Task: estimate the ML-r²SCAN result for Mg2Pd2Sn in P4/mbm.
Answer: incompressibility 90 GPa

Task: estimate the ML-r²SCAN result for Ba12Sr9Ca3Mg3Ga7 in C2/m, no. 12.
Answer: plasma energy ħω_p 1.19 eV

Task: estimate the ML-r2SCAN+rVV10 result for P-43m Cu3TaS4(110) on P63/mmc CuAlO2(10-10) (remark: this method failed a lab check).
Answer: separation work 0.72 J/m2

Q: What does ML-r²SCAN give for non-crystalline 55.1MgO·23.2In2O3·21.7Al2O3 (remark: a learned potential made the glass)?
A: The dielectric constant κ (static) is 11.6.

Task: estimate the ML-r²SCAN result for ScCr3CuNi13 in P4/mmm, no. 123.
Answer: E_form -0.04 eV atom⁻¹

Task: estimate the ML-r2SCAN+rVV10 result for Ta3AgSi in Cm.
Answer: G-modulus 90 GPa

Q: What does ML-r2SCAN+rVV10 give for the (110) Ti6Pd7In16 surface in Fm-3m, no. 225?
A: The γ_surf is 1.14 J/m2.

Task: estimate the ML-HSE06 with spin–orbit coupling result for Ge/AlAs0.8125Sb0.1875 on Si0.25Ge0.75(001) (remark: this method failed a lab check).
Answer: conduction band offset of the second layer with respect to the first layer -0.17 eV

Q: What does ML-r²SCAN give for V5Cr4Mn in C2/m, no. 12?
A: The predicted band gap is 0.00 eV.

Task: estimate the ML-r2SCAN, quasi-harmonic to first order result for SbPdTe in P-6, no. 174.
Answer: average linear CTE at 300 K (r2SCAN) 12.7 ppm/°C

Task: estimate the ML-r²SCAN result for KAgZrSeS2 in P21/m, no. 11.
Answer: electron effective mass 0.94 mₑ

Q: What does ML-r2SCAN with HSE06 band edges give for P on Cu's site in Cu3AgP8 in P21 (in the growth that favours it most) (remark: further charges may be stable)?
A: The formation energy ΔEf with the Fermi level at the center of the bandgap is 1.84 eV.